YSiAgTe₃S (P3) | ML-DFT (r2SCAN) | largest effective e31 of a substrate-clamped film 0.355 C/m2
Mg(101̄1) [P6₃/mmc]/CuCl(110) [F4̄3m] junction | ML-r²SCAN+rVV10 | minimum atom–atom distance between film and substrate 2.45 Å
Ac₁₂H₂₇C₈ClO₁₁ (P1̄) | ML-r²SCAN+rVV10 | energy separation to the next conduction band 0.18 eV
NbGe₄Cu (F4̄3m) | ML-DFT (r2SCAN) | second-order elastic constant C44 55.6 GPa
TaIr₆Sn (P4/nmm) | ML-DFT (r2SCAN) | E_coh with spin-orbit coupling 6.50 eV atom⁻¹
K₂NaPuS₅ (Pm) | ML-DFT (r2SCAN) | splitting between the top valence band and the next same-spin band 0.066 eV
SrZr(PO₄)₂ (P3̄m1) | ML-r²SCAN+rVV10 | elastic modulus (E) 110 GPa
AcH2At (P-3m1) | ML-DFT (r2SCAN) | electron mass parallel to the c-axis 0.97 m_e